Machine-learning estimates

Calculations on Ca$_5$SrBi$_4$ in C2/m, no. 12 with ML-r²SCAN+rVV10 yield a cohesive energy of 3.3 eV per atom. With ML-r2SCAN, we obtain for Co$_2$Ni$_3$As$_3$Pd in R3m, no. 160 a cohesive energy of 4.2 eV per atom. Calculations on CsBa$_2$ in Pm$\bar{3}$m, no. 221 with ML-r2SCAN yield a cohesive energy of 1.8 eV per atom. With ML-r2SCAN, we obtain for ZrTa$_{15}$P$_{64}$ in C2, no. 5 a cohesive energy of 4.7 eV per atom. With ML-r2SCAN, we obtain for FeNb$_3$Se$_6$ in P6$_3$22, no. 182 a cohesive energy of 4.9 eV per atom. With ML-r2SCAN, we obtain for Zr$_2$In$_3$Zn$_2$ in P$\bar{1}$, no. 2 a cohesive energy of 3.4 eV per atom. Calculations on SrLaMg$_3$Sn$_2$ in P4/nmm, no. 129 with ML-r²SCAN+rVV10 yield a cohesive energy of 3.2 eV per atom. Calculations on Hf7Zn6 in I4/mmm with ML-r2SCAN yield a cohesive energy of 4.3 eV per atom. With ML-r2SCAN, we obtain for Tm$_4$LuTiN$_{13}$ in C2/m, no. 12 a cohesive energy of 5.8 eV per atom. With ML-r2SCAN, we obtain for Ca3ZnAl3Ag2 in P-62m a cohesive energy of 2.9 eV per atom. Calculations on TlK$_2$NaMg$_6$Sn$_2$O$_{12}$ in Cmcm, no. 63 with ML-r²SCAN+rVV10 yield a cohesive energy of 4.7 eV per atom. Calculations on La$_2$In$_5$Ge in I4mm, no. 107 with ML-r2SCAN yield a cohesive energy of 3.5 eV per atom. Calculations on Ti6AlIn4Ni6P4 in P1 with ML-r2SCAN yield a cohesive energy of 4.7 eV per atom. Calculations on Bi$_3$PO$_2$ in C2/c, no. 15 with ML-r²SCAN+rVV10 yield a cohesive energy of 3.5 eV per atom. Calculations on Sr$_2$CdI$_6$ in Immm, no. 71 with ML-r²SCAN+rVV10 yield a cohesive energy of 3.0 eV per atom. With ML-r²SCAN+rVV10, we obtain for In13As9RhS3 in P-1 a cohesive energy of 3.3 eV per atom. With ML-r²SCAN+rVV10, we obtain for Cu$_3$GaS$_4$ in I$\bar{4}$2m, no. 121 a cohesive energy of 4.0 eV per atom. With ML-r2SCAN, we obtain for LaNi$_9$Zn$_2$ in P4/mbm, no. 127 a cohesive energy of 4.2 eV per atom. Calculations on NbCrRhPt in Pmmm with ML-r2SCAN yield a cohesive energy of 5.7 eV per atom. Calculations on ZrPtRh in P-62m with ML-r2SCAN yield a cohesive energy of 6.6 eV per atom. With ML-r2SCAN, we obtain for Hf$_4$Pt$_2$ON in P$\bar{3}$m1, no. 164 a cohesive energy of 7.2 eV per atom. Calculations on Na$_6$La$_2$ZnPdO$_{12}$ in P2$_1$/m, no. 11 with ML-r2SCAN yield a cohesive energy of 4.3 eV per atom. Calculations on Ra3Cu6WSe11 in P4/mmm with ML-r²SCAN+rVV10 yield a cohesive energy of 4.1 eV per atom. With ML-r2SCAN, we obtain for Cs$_3$NaSb$_9$P$_3$ in P$\bar{1}$, no. 2 a cohesive energy of 2.6 eV per atom.